Neural-network predictions for possibly hypothetical materials (not first-principles results):

Compound; Method; Interfacial energy [J/m2]
AlGaN2(000-1)–cadmium interface; ML-r²SCAN; 1.7
indium phosphide (001)–YIn interface; ML-r²SCAN; -0.9
gallium antimonide (110)–holmium interface; ML-r²SCAN; -2.6
ZrNi3 on β-Ga2O3(100); ML-r²SCAN; -1.0
IrSn2 on CdZnTe2(110); ML-r²SCAN; 0.8
V3Ge on AlN(0001); ML-r²SCAN; 2.4
gallium nitride (000-1)–erbium monosulfide interface; ML-r²SCAN; 0.7
gallium arsenide (110)–NiZn interface; ML-r²SCAN; 1.0
silicon(110)–HfRh3 interface; ML-r²SCAN; -1.1
SiGe(110)–CaAl2 interface; ML-r²SCAN; 0.4
TiAl2 on InGaAs2(110); ML-r²SCAN; 0.9
cadmium selenide (0001)–CuGa2 interface; ML-r²SCAN; 0.4
ScSe on ZnO(10-10); ML-r²SCAN; -3.2
AlGaN2(000-1)–zirconium carbide interface; ML-r²SCAN; -0.1
H-terminated diamond(110)–molybdenum mononitride interface; ML-r²SCAN; -2.6
cadmium selenide (10-10)–platinum monogermanide interface; ML-r²SCAN; 0.9
indium phosphide (110)–Nb3Au2 interface; ML-r²SCAN; 0.2
Ga2AsP(001)–TiGa3 interface; ML-r²SCAN; 1.0
Ni2Si on GaN(10-10); ML-r²SCAN; 1.8
β-Ga2O3(001)–copper monotelluride interface; ML-r²SCAN; 1.4
germanium(001)–HfPt3 interface; ML-r²SCAN; 1.0
InGaP2(001)–tantalum monoboride interface; ML-r²SCAN; 1.5
InAlP2(001)–MgPd interface; ML-r²SCAN; 0.5
CoSi on InP(001); ML-r²SCAN; 1.6
6H-SiC(000-1)–MoIr3 interface; ML-r²SCAN; 0.9
germanium(110)–Sc3RuC4 interface; ML-r²SCAN; 0.0
boron phosphide (001)–Y5Ge3 interface; ML-r²SCAN; 0.3
3C-SiC(110)–CuAl interface; ML-r²SCAN; 2.3
zinc selenide (110)–PdSn3 interface; ML-r²SCAN; 0.7
AlGaAs2(110)–ScAg4 interface; ML-r²SCAN; 0.4
germanium(110)–YIn3 interface; ML-r²SCAN; 0.4
aluminum nitride (10-10)–vanadium aluminum carbide interface; ML-r²SCAN; 2.2